## Pt host with Zr solute at T = 550 K
ML-r2SCAN meta-GGA results
free energy of segregation to grain boundaries: -0.20 eV